Machine-learning estimates, not calculations

formula & symmetry & system & method & result \\
\hline
4H-SiC & P63mc & F on C's site next to Na on C's site & ML-HSE06 & pairing energy (positive means attraction) for neutral pair from neutral constituents 4.18 eV \\
diamond-cubic Ge & Fd$\bar{3}$m & fluorine-vacancy complex ($\mathrm{Vac_{Ge}}$–$\mathrm{F_{Ge}}$) & surrogate HSE06 & pairing energy (positive means attraction) for E$_F$ at the VBM 2.77 eV \\
alpha-Al2O3 & R-3c & Ga on Al's site next to N on O's site & surrogate HSE06 & pairing energy (positive means attraction) for $\mathrm{Ga_{Al}}^{×}$ + $\mathrm{N_{O}}^{•••}$ -> ($\mathrm{Ga_{Al}}$-$\mathrm{N_{O}}$)$^{•••}$ 0.23 eV \\
diamond cubic Si & Fd$\bar{3}$m & copper in an interstitial position next to cobalt in an interstitial position ($\mathrm{Cu_{i}}$–$\mathrm{Co_{i}}$) & ML-HSE06 & pairing energy (positive means attraction) for E$_F$ at the VBM -0.18 eV \\
monoclinic ZrO2 & P21/c & In on Zr's site next to N on O's site & surrogate HSE06 & pairing energy (positive means attraction) for $\mathrm{In_{Zr}}$′ + $\mathrm{N_{O}}^{••}$ -> ($\mathrm{In_{Zr}}$-$\mathrm{N_{O}}$)$^{•}$ 0.83 eV \\
Cu2O & Pn-3m & F on O's site next to Zr on Cu's site & ML-HSE06 & pairing energy (positive means attraction) for E$_F$ at the CBM 0.56 eV \\
monoclinic HfO$_2$ & - & copper in an interstitial position next to a hafnium vacancy defect ($\mathrm{Cu_{i}}$–$\mathrm{Vac_{Hf}}$) & ML-predicted HSE06 & pairing energy (positive means attraction) for Fermi level at the host's own trapped hole's level 0.73 eV \\
bixbyite In$_2$O$_3$ & - & rhenium incorporated on the indium sublattice next to aluminum incorporated on the indium sublattice ($\mathrm{Re_{In}}$–$\mathrm{Al_{In}}$) & ML-HSE06 & pairing energy (positive means attraction) for E$_F$ at the CBM 0.09 eV \\
rutile TiO$_2$ & P4$_2$/mnm & zirconium incorporated on the titanium sublattice next to lanthanum incorporated on the titanium sublattice ($\mathrm{Zr_{Ti}}$–$\mathrm{La_{Ti}}$) & ML-estimated HSE06 & pairing energy (positive means attraction) for neutral pair from neutral constituents -0.07 eV \\
alpha-quartz SiO$_2$ & P3$_2$21 & hydrogen in an interstitial position next to beryllium in an interstitial position ($\mathrm{H_{i}}$–$\mathrm{Be_{i}}$) & estimated HSE06 & pairing energy (positive means attraction) for $\mathrm{Be_{i}}^{••}$ + $\mathrm{H_{i}}^{•}$ -> ($\mathrm{Be_{i}}$-$\mathrm{H_{i}}$)$^{•••}$ -1.71 eV \\
ordered Hf$_{0.5}$Zr$_{0.5}$O$_2$ & Pc & copper in an interstitial position next to nitrogen incorporated on the oxygen sublattice ($\mathrm{Cu_{i}}$–$\mathrm{N_{O}}$), ordered alloy & ML-HSE06 & pairing energy (positive means attraction) for $\mathrm{N_{O}}$′ + $\mathrm{Cu_{i}}^{•}$ -> ($\mathrm{N_{O}}$-$\mathrm{Cu_{i}}$)$^{×}$ 0.67 eV \\
zircon (ZrSiO$_4$) & - & zinc incorporated on the zirconium sublattice next to carbon incorporated on the oxygen sublattice ($\mathrm{Zn_{Zr}}$–$\mathrm{C_{O}}$) & ML-predicted HSE06 & pairing energy (positive means attraction) for neutral pair from neutral constituents 6.18 eV \\